# Predictions of a model fitted to DFT for possibly hypothetical materials (not simulated directly)

ML-r2SCAN with HSE06 band edges run on ScB2 on CdS(000-1) (remark: this method failed a lab check) finished: n-SBH = 0.20 eV
ML-r2SCAN+rVV10 with HSE06 band edges run on P63/mmc La(0001) on R-3m KLaTe2(0001) (remark: this method failed a lab check) finished: n-SBH = 0.78 eV
ML-r2SCAN+rVV10 run on NH4VO2(SO4)·3H2O (P21) (remark: without LO-TO splitting) finished: highest Γ-point phonon frequency = 3737 cm^-1
ML-r2SCAN+rVV10 run on Bi3LaO4Cl4 (Amm2) finished: electron band mass = 0.43 m_e
ML-HSE06 run on Ga4PdBa2Ge3 (P-4m2) finished: estimated band gap Eg = 0.00 eV
ML-r2SCAN+rVV10 with HSE06 band edges run on tetragonal SnO(001)/orthorhombic Y3TaO7(100) interface finished: valence band offset Ev(SnO) − Ev(Y3TaO7) = 2.30 eV
ML-r2SCAN run on MgLa on GaAs(100) finished: interfacial energy γ = -2.28 J m⁻²
ML-r2SCAN+rVV10 with HSE06 band edges run on film of cubic Cu(110) on rhombohedral B6As(10-11) (remark: this method failed a lab check) finished: n-SBH = 1.66 eV
ML-r2SCAN+U run on CdFeVMo3O14 (P1) finished: estimated band gap Eg = 2.66 eV
ML-r2SCAN+rVV10 run on TaLiS3 (P21/m) finished: hole effective mass = 0.83 m_e
ML-r2SCAN+rVV10 with HSE06 band edges run on SbAsO3 (P21/c), nitrogen dopant on an oxygen site (N(O)) (remark: further charges may be stable) finished: (0/−) level relative to the valence band maximum = 1.32 eV
ML-r2SCAN and r2SCAN+rVV10 run on TcLiRbTe3 (P4/mmm) finished: total (electronic + ionic) dielectric constant = 15.6
ML-HSE06 run on Mo2MgO4 (Cm) finished: high-frequency dielectric constant ε∞ = 5.08
ML-r2SCAN+rVV10 with HSE06 band edges run on cubic SrZrO3(110)/tetragonal CuGaTe2(110) interface finished: valence band offset Ev(SrZrO3) − Ev(CuGaTe2) = -3.14 eV
ML-r2SCAN run on BaMg6La (Pmna) finished: incompressibility = 28.8 GPa
ML-r2SCAN run on Os3Nd2B5 (C2) finished: Drude plasma energy ħΩ_p = 1.81 eV
ML-r2SCAN+rVV10 run on Hg3As2S6 (P6122), S/Hg site exchange, charge: 0 finished: formation energy of a close antisite pair = 2.18 eV
ML-r2SCAN run on Cd2VO7P (Cm) finished: heat of formation = -2.16 eV/atom
ML-r2SCAN run on BiGeSe2I (R3m) (remark: without LO-TO splitting) finished: highest Γ-point phonon frequency = 195 cm^-1
ML-r2SCAN run on a-SiO2/a-HfO2 interface with Ga–Ra oxide interlayer (cation ratio 50:50) (remark: a learned potential made the glass; this method failed a lab check; the HfO2 is largely crystalline) finished: shift in threshold voltage = -0.662 V
ML-HSE06 run on ThSc2S5 (Pnma) finished: high-frequency dielectric constant ε∞ = 7.83
ML-r2SCAN run on WCa2Na3O6 (C2/m) finished: total (electronic + ionic) dielectric constant = 12.6
ML-r2SCAN run on ScNbO4 (P-1) finished: heat of formation = -3.34 eV/atom
ML-r2SCAN+rVV10 run on NiAl(110) bonded to Pd2Si(10−11) (Fe2P type) (remark: this method failed a lab check) finished: work of separation W_sep = 2.71 J m⁻²
ML-r2SCAN with hybrid band edges run on 4H-SiC/Lu0.6Y0.4O1.5 interface (remark: a learned potential made the glass; this method failed a lab check) finished: conduction band offset (CBO, barrier for electrons) = -0.07 eV
ML-r2SCAN+rVV10 run on phosphorene monolayer in contact with Cu(110) finished: work of separation without relaxation = 1.67 J m⁻²
ML-RPBE run on ZnIrP (F-43m), (111) surface finished: E_ads(H) from RPBE = -0.26 eV
ML-r2SCAN run on ZnIrSc (Cmcm), (0 0 1) slab finished: work function = 3.98 eV
ML-r2SCAN run on TaIrCa2O6 (Fm-3m) finished: shear modulus = 81 GPa
ML-r2SCAN+rVV10 run on BeCu2SiTe4 (Pc) finished: shear modulus = 32.5 GPa
an ML model of a dielectric-dependent hybrid + SOC run on β-Al0.75In0.25GaO3/β-Al1.5In0.5O3 heterostructure grown on β-Al0.25Ga1.75O3(−201) (remark: this method failed a lab check) finished: conduction band offset Ec(β-Al1.5In0.5O3) − Ec(β-Al0.75In0.25GaO3) = 0.47 eV
ML-r2SCAN run on Al4PtGe5 (Cmmm), (0 1 0) slab finished: work function = 4.73 eV